ML estimates for materials that may not exist (not calculations).

[ML-r²SCAN+rVV10] LaCu2(10-11)/PdCoO2(01-12) (remark: this method failed a lab check): ideal work of separation = 2.68 J/m2
[ML-r²SCAN+rVV10] Fm-3m NaF(100) on Pnma Ni2Si(001) (remark: this method failed a lab check): ideal work of separation = 0.62 J/m2
[ML-r²SCAN+rVV10] TcP3(100)/Ge(110), fit 2 (remark: this method failed a lab check): ideal work of separation = 1.79 J/m2
[ML-r²SCAN+rVV10] GaSb(110)/ZnO(11-20) (remark: this method failed a lab check): ideal work of separation = 0.74 J/m2